Estimates, from a fitted model

Columns: ML-estimated band-gap energy [eV]; ML-estimated bulk modulus [GPa]
Ga9AgTe14 | 1.1, 33
Hf0.68Ti0.32S3 | 1.6, 47
LaMn0.6Fe0.4O3 | 1.0, 140
Ba3MoO6 | 3.0, 90
Ag3SbSe3 | 1.6, 26
CaSc2Se4 | 1.8, 65
K2CuPt | 1.4, 18
Cu1.7Ag0.3ZnSnS4 | 1.5, 68
C2/m Sn2S4Se2Pd | 1.2, 36
RbSmZnSe3 (No. 63) | 2.5, 28
Li1.84Ag0.16CdGeO4 | 3.4, 90
HgSbPb2O6 | 2.3, 110
Ga2Ni3O6 (No. 58) | 3.7, 200
KAl(BrO3)4 | 5.2, 22
SrVNO2 | 1.8, 80
RbB3Sb2S10 | 2.5, 18
Cu1.77Ag0.23ZnSnSe4 | 1.0, 60
Rb4Al6Si3O17 | 7.0, 63
Ag0.9Au0.1S | 1.2, 45
AsNb0.97Ir0.03O4 | 2.5, 52
Na3Mo3SbO13 | 3.4, 44
MnPO3 | 5.5, 100
Eu2CuPb2S6O | 0.9, 61
Ba5Si3O12 (No. 26) | 6.2, 80
SnTe0.6Se0.4 | 0.33, 43
Mn2Bi0.08B0.92O4 | 1.7, 130
Ag2BeSnSe4 | 1.6, 52
La3KSnTe7 | 1.1, 33
P63mc Cd0.9991Nb0.0009Se | 1.8, 53
KBiPdS4 | 1.1, 25
K2ZnGe3Se8 (No. 19) | 2.3, 20
Rb2SnBr1.3Cl4.7 | 3.8, 12